Source of all values: a machine-learned model estimating the named method's output, not calculations or measurements. Some random noise has been added.

[ML-estimated r2SCAN] The bulk-to-interface segregation energy for the Nb interstitial at the buried interface of Hf2Ga3 (relaxed from COD 1522706)-covered Ge(111) (remark: an idealized interface) is -3.0 eV.
The interfacial segregation energy (energy at the preferred interface site, taking the semiconductor interior as zero) for Te on a host lattice site placed at the HfIr3-on-SiGe(110) interface (remark: an idealized interface), according to ML-estimated r2SCAN, is -2.6 eV.
[ML-estimated r2SCAN] The segregation energy (energy change on moving the dopant from inside the semiconductor to its most stable interface site) for an extra Au atom between lattice sites at the buried interface of ZrNi3-covered Si(001) (remark: an idealized interface) is -2.5 eV.
Modelling a single Ag interstitial at the interface that Ge(001) forms with ScSi (remark: an idealized interface) with ML-estimated r2SCAN, one finds that the bulk-to-interface transfer energy (dopant energy at the best interface site minus that in the semiconductor) is -2.5 eV.
The ML-estimated r2SCAN result for the segregation energy per atom (most stable interface position minus a position inside the semiconductor) of Fe at an interstitial site at the junction of VN and Si(001) (remark: an idealized interface) is about -1.4 eV.
Property: solute segregation energy (energy with the dopant at its preferred interface site less that with it in the semiconductor); system: an extra Cl atom between lattice sites at the interface that Si(111) forms with PdGa (relaxed from COD 8103055) (remark: an idealized interface); ML-estimated r2SCAN value: -3.1 eV.
The best-site segregation energy that ML-estimated r2SCAN assigns to the amorphous Hf0.7Al0.3O1.59N0.18/SiGe(001) heterointerface hosting the Mn interstitial (remark: an idealized interface; a learned potential made the glass) is -0.5 eV.
ML-estimated r2SCAN energy of segregation (dopant at the optimal interface site minus dopant in the semiconductor) for C on the Ge sublattice sitting between the amorphous Al2Si2O7 film and the Ge(001) surface (remark: an idealized interface; a learned potential made the glass): about -0.5 eV.
According to ML-estimated r2SCAN, the segregation energy for an interstitial F atom at the TiIr (relaxed from COD 1523519)/Si(001) interface (remark: an idealized interface) equals -1.3 eV.
The short answer is that the ML-estimated r2SCAN dopant segregation energy (best interface site relative to the semiconductor interior, negative if the interface is preferred) for vanadium at an interstitial site at the buried interface of Pd-covered Ge(001) (remark: an idealized interface) is -2.6 eV.
If ML-estimated r2SCAN is used for the Zr2Si/Ge(001) heterointerface hosting an interstitial Co atom (remark: an idealized interface), the resulting bulk-to-interface transfer energy (dopant energy at the best interface site minus that in the semiconductor) is -2.8 eV.
The ML-estimated r2SCAN data give the bulk-to-interface segregation energy for an interstitial Cu atom at an interface site in the Ni/SiGe(110) stack (remark: an idealized interface) as about -1.7 eV.
Within the ML-estimated r2SCAN approximation, the segregation energy (best interface site versus semiconductor bulk, negative values favour pile-up) for the Cr interstitial at the plane of contact between Ni3Ge (Cu3Au type) and Si(110) (remark: an idealized interface) takes the value -2.2 eV.
ML-estimated r2SCAN puts the dopant segregation energy (positive if the dopant prefers the semiconductor interior to every interface site) for C at a site normally held by Ge in the interfacial region of NiAl (CsCl type)/Ge(110) (remark: an idealized interface) at about -0.4 eV.
Checked the ML-estimated r2SCAN dopant segregation energy (best interface site relative to the semiconductor interior, negative if the interface is preferred) for the C_Si substitutional defect at the Si(001) face beneath a layer of amorphous TaYO4 (remark: an idealized interface; a learned potential made the glass) and got -1.11 eV.
If ML-estimated r2SCAN is used for a single Zn atom replacing Si at the ZrGe (FeB type)/SiGe(001) interface (remark: an idealized interface), the resulting segregation energy (final minus initial energy as the dopant leaves the semiconductor interior for the best interface site) is -1.0 eV.
